A fitted model's guesses for materials that may not exist (not first-principles results).

* non-crystalline La2O3-SiO2-HfO2 (molar ratio 34.2:44.3:21.5): ML-r2SCAN with HSE06's shift (remark: a learned potential made the glass; this method failed a lab check) predicted E_Tauc 5.9 eV
* amorphous Ti86Zr14 oxide: ML-r2SCAN with HSE06's shift (remark: a learned potential made the glass; this method failed a lab check) predicted E_Tauc 4.0 eV
* non-crystalline Se56Te39P5: ML-r2SCAN with HSE06's shift (remark: a learned potential made the glass; this method failed a lab check) predicted E_Tauc 0.8 eV
* amorphous Ge52Ti28Fe20 oxide: ML-r2SCAN with HSE06's shift (remark: a learned potential made the glass; this method failed a lab check) predicted E_Tauc 4.4 eV
* amorphous Si71Al29 oxide: ML-r2SCAN with HSE06's shift (remark: a learned potential made the glass; this method failed a lab check) predicted E_Tauc 6.7 eV
* non-crystalline Te35Al34Sb25As6: ML-r2SCAN with HSE06's shift (remark: a learned potential made the glass; this method failed a lab check) predicted E_Tauc 1.0 eV
* non-crystalline HfO2-Ta2O5 (molar ratio 75.8:24.2): ML-r2SCAN with HSE06's shift (remark: a learned potential made the glass; this method failed a lab check) predicted E_Tauc 4.9 eV
* amorphous Fe55Si45 oxide: ML-r2SCAN with HSE06's shift (remark: a learned potential made the glass; this method failed a lab check) predicted E_Tauc 4.4 eV
* non-crystalline SiO2-WO3-CaO-TiO2 (molar ratio 50:32:10:8): ML-r2SCAN with HSE06's shift (remark: a learned potential made the glass; this method failed a lab check) predicted E_Tauc 4.4 eV
* non-crystalline Ba0.6Al0.28Si0.12O0.8N0.31: ML-r2SCAN with HSE06's shift (remark: a learned potential made the glass; this method failed a lab check) predicted E_Tauc 3.2 eV
* non-crystalline Al2O3-ZrO2-SiO2 (molar ratio 43.9:44.6:11.5): ML-r2SCAN with HSE06's shift (remark: a learned potential made the glass; this method failed a lab check) predicted E_Tauc 5.5 eV
* non-crystalline Hf0.81Zr0.19O1.61N0.26: ML-r2SCAN with HSE06's shift (remark: a learned potential made the glass; this method failed a lab check) predicted E_Tauc 4.0 eV
* amorphous Si67B21Ba12 oxide: ML-r2SCAN with HSE06's shift (remark: a learned potential made the glass; this method failed a lab check) predicted E_Tauc 6.8 eV
* non-crystalline Te71B29: ML-r2SCAN with HSE06's shift (remark: a learned potential made the glass; this method failed a lab check) predicted E_Tauc 1.0 eV
* non-crystalline Si0.77La0.23O0.81N0.72: ML-r2SCAN with HSE06's shift (remark: a learned potential made the glass; this method failed a lab check) predicted E_Tauc 4.7 eV
* non-crystalline Al2O3-HfO2-Sc2O3-Y2O3 (molar ratio 24.8:49.6:12.8:12.8): ML-r2SCAN with HSE06's shift (remark: a learned potential made the glass; this method failed a lab check) predicted E_Tauc 5.7 eV